Machine-learning estimates, not calculations

We ran ML-predicted HSE06 on Ge on Si's site next to Mg on Si's site in diamond cubic Si [Fd-3m] and found that its binding energy for all-neutral constituents is 0.31 eV.
When the Cr interstitial carrying total charge +2 in SiC (4H) is calculated with ML-HSE06, the energy barrier for diffusion (excluding formation) is 3.33 eV.